Estimated by a model fitted to DFT

film of orthorhombic NbB(111) on tetragonal ZnF$_2$(110) by estimated r²SCAN+rVV10 (remark: this method failed a lab check: work of separation) => work of separation per unit area 1.71 J/m²